Estimated by a model fitted to DFT

When mobile interstitial Mo in charge state +1 in SnO (P4/nmm) (tetragonal) is calculated with estimated r2SCAN, the migration barrier is 1.07 eV.
When the interstitial Nb atom with charge +5 in ZrSiO4 (zircon-type) is calculated with ML-r2SCAN, the rate-limiting migration barrier is 1.19 eV.
We ran ML-predicted r2SCAN on mobile interstitial Au carrying total charge +1 in monoclinic ZrO2 and found that its hopping barrier for long-range diffusion is 2.45 eV.
We ran ML-estimated r2SCAN on W migration by the vacancy mechanism in Sc2O3 (Ia-3) (bixbyite, on Sc's site, paired with a vacancy of Sc, charge -2) and found that its migration barrier is 3.35 eV.
When N atom at an interstitial site with charge -3 in BAs (zinc-blende) is calculated with ML-r2SCAN, the rate-limiting migration barrier is 1.88 eV.
We ran ML-estimated r2SCAN on C hopping via vacancies in TiN (Fm-3m) (rock-salt, on Ti's site, paired with a vacancy of Ti) and found that its diffusion barrier is 3.53 eV.
When Se migration by the interstitial mechanism in SiGe (F-43m) (ordered zinc-blende, charge +2) is calculated with ML-HSE06, the migration barrier is 1.46 eV.
We ran ML-predicted r2SCAN on Ti in interstitial configuration with charge 0 in In0.5Ga0.5As, with In and Ga in alternate (001) planes (the real alloy is mostly random) and found that its migration barrier is 0.9 eV.
When Y(i)(+3) in GaN (wurtzite) is calculated with ML-predicted HSE06, the long-range migration barrier is 1.66 eV.
When the interstitial Ge atom, q = 0 in zinc-blende ZnS is calculated with estimated r2SCAN, the rate-limiting migration barrier is 0.81 eV.
When the Zr_Si–V_Si complex [0] in silicon is calculated with estimated r2SCAN, the long-range migration barrier is 2.19 eV.
We ran ML-estimated r2SCAN on migration of interstitial Ge in GaP (F-43m) (zinc-blende, charge +1) and found that its migration barrier is 1.03 eV.
When interstitial Fe in charge state +3 in 4H-SiC is calculated with ML-estimated r2SCAN, the migration energy is 2.92 eV.
We ran ML-predicted r2SCAN on Cr migration by the interstitial mechanism in BN (F-43m) (zinc-blende, charge 0) and found that its rate-limiting migration barrier is 2.07 eV.
We ran estimated r2SCAN on the +1 state of the interstitial Bi atom in HfZrO4 (Pc) (ordered ferroelectric) and found that its migration barrier is 1.35 eV.
We ran ML-r2SCAN on Ag_i(+2) in MoS2 (P63/mmc) (bulk 2H) and found that its migration barrier is 0.75 eV.
When Fe in interstitial configuration in charge state +1 in MgO (rock-salt) is calculated with estimated HSE06, the long-range migration barrier is 0.24 eV.
We ran ML-predicted r2SCAN on interstitial Sr atoms in charge state +2 in SnO2 (P42/mnm) (rutile) and found that its migration barrier is 0.59 eV.
We ran ML-r2SCAN on the interstitial Fe atom in the 0 charge state in ZnSe (zinc-blende) and found that its rate-limiting migration barrier is 0.61 eV.
We ran estimated r2SCAN on Ta(i) carrying total charge +5 in YOF (rhombohedral) and found that its activation energy for migration is 2.75 eV.
We ran ML-estimated r2SCAN on Pd_Zr–V_Zr pair in rock-salt ZrN and found that its migration enthalpy is 3.07 eV.
We ran ML-r2SCAN on Y_Mo with a neighbouring V_Mo in bcc Mo and found that its migration barrier is 1.66 eV.
When the Ba_Ga-V_Ga pair in charge state -4 in GaSb (zinc-blende) is calculated with ML-estimated HSE06, the migration barrier is 2.38 eV.
We ran ML-estimated HSE06 on the +1 state of interstitially diffusing Cl in Y2O3 (Ia-3) (bixbyite) and found that its kinetic barrier to long-range diffusion is 1.77 eV.
When mobile interstitial S [0] in garnet Y3Al5O12 is calculated with ML-r2SCAN, the energy barrier for diffusion (excluding formation) is 0.95 eV.
When the +3 state of interstitially diffusing Fe in polar orthorhombic HfO2 is calculated with ML-predicted r2SCAN, the energy barrier for diffusion (excluding formation) is 2.84 eV.
When W interstitial in the +1 charge state in Al2O3 (corundum) is calculated with estimated r2SCAN, the diffusion barrier is 2.85 eV.
When carbon hopping via vacancies in BeO (P63mc) (wurtzite, on O's site, paired with a vacancy of O, charge 0) is calculated with estimated r2SCAN, the rate-limiting migration barrier is 3.24 eV.
We ran ML-predicted r2SCAN on the interstitial I atom with charge -1 in GeO2 (P3121) (α-quartz) and found that its kinetic barrier to long-range diffusion is 0.37 eV.
When interstitial Au atoms, q = +1 in ZnTe (F-43m) (zinc-blende) is calculated with ML-predicted HSE06, the kinetic barrier to long-range diffusion is 0.38 eV.
We ran ML-estimated r2SCAN on the Ba_Ti–V_Ti complex carrying total charge -6 in TiO2 (I41/amd) (anatase) and found that its hopping barrier for long-range diffusion is 2.25 eV.
When interstitial Sr diffusion in GaAs (F-43m) (zinc-blende, charge +2) is calculated with surrogate r2SCAN, the migration energy is 1.46 eV.